A fitted model's guesses for materials that may not exist

[ML-r2SCAN meta-GGA] Th2NiZn (space group R32, #155): estimated band gap Eg = 0.0 eV